Machine-learning estimates for materials that may not exist (not simulated directly):

Formula, Space group, Case, Method, Remark, Result
triclinic Pd2Au2MoTe5, "P-1, no. 2", -, ML-r2SCAN+rVV10, -, formation energy per atom -0.17 eV/atom
orthorhombic Al2TeSe2, "Cmc21, no. 36", Al vacancy defect, ML-HSE06, further charges may be stable, acceptor ionization energy (1−/0) 0.79 eV
"amorphous Ta2O5–BaO–In2O3–GeO2 (25 mol% Ta2O5, 42.9 mol% BaO, 17.9 mol% In2O3, 14.3 mol% GeO2)", -, -, ML-r2SCAN+rVV10, a learned potential made the glass, Young's modulus 67 GPa
monoclinic As6WO12, "P21, no. 4", -, ML-r2SCANh, -, electronic contribution to the dielectric constant 3.65
orthorhombic Cu2PtSn, "Fmm2, no. 42", -, ML-r²SCAN, -, direction-averaged coefficient of linear thermal expansion (CLTE) at 300 K 17.0 ×10⁻⁶ K⁻¹
hexagonal NbSi2(10-10)/hexagonal K3As(0001) contact, -, -, ML-r2SCAN+rVV10 with HSE06 band edges, this method failed a lab check, Schottky barrier to the conduction band -0.32 eV
amorphous Sb43Te15Se42 (at.%), -, -, ML-r2SCAN+D3, a learned potential made the glass, E_form -0.13 eV/atom
orthorhombic Ba2InGaO5, "Imma, no. 74", K-on-Ba substitution, ML-DD-RSH-CAM, further charges may be stable, acceptor ionization energy (1−/0) 0.92 eV
monoclinic Rb2Zn2Se2S (001), "C2/m, no. 12", -, ML-r²SCAN, -, E_vac − E_VBM 3.78 eV
monoclinic BiTi2O4 (110), "Cc, no. 9", -, ML-r²SCAN, -, surface energy 0.67 J m-2
amorphous Zr60Ta38Ni2 (at.%), -, -, ML-r²SCAN, a learned potential made the glass, density ρ 9.78 g/cc
amorphous Si41Zr33Al26 oxide, -, -, ML-r²SCAN, a learned potential made the glass, static k value 9.4
orthorhombic GdScO3(001) grown on tetragonal Pb2ZrTiO6(100) [perovskite (110)], -, -, ML-r2SCAN+rVV10 with HSE06 band edges, 4f levels left out, valence band offset of the film with respect to the substrate -0.61 eV
tetragonal Nb4AlAs, "P4/mcc, no. 124", -, ML-r²SCAN, -, ω_p 3.00 eV
orthorhombic YNiSi2, "Cmcm, no. 63", -, ML-r2SCAN+rVV10, -, estimated bandgap energy 0.00 eV
orthorhombic CaMg9In3Ir3Ru, "Cmce, no. 64", -, ML-r²SCAN, -, ω_p 3.21 eV
monoclinic Na2NbOF5, "Cm, no. 8", -, ML-HSE06, -, electronic contribution to the dielectric constant 2.09
La3Nb2, R-3m, -, ML-r²SCAN, -, estimated bandgap energy 0.00 eV
Ho2Ni3Mg5, Cm, (401) surface, ML-r²SCAN, -, E_ads(H) from r2SCAN -0.81 eV
La4In3Fe7Te2Pd3, Imm2, "neutral Fe vacancy, Fe-rich", ML-r²SCAN, -, formation energy 0.32 eV
monoclinic YIn3S6 (10-1), "P21/m, no. 11", -, ML-r2SCAN+rVV10, -, E_vac − E_VBM 6.27 eV
ZrIr2S6, I41cd, (100) surface, ML-r2SCAN+rVV10, -, surface energy 0.76 J m-2
monoclinic Zr15VSi16, "Cm, no. 8", "single Zr ↔ V site swap, charge: 0", ML-r²SCAN, -, site-exchange energy for two neighboring atoms 0.45 eV
cubic ordered Mg0.25Zn0.75O, "Pm-3m, no. 221", -, ML-r²SCAN, -, shear modulus G 92 GPa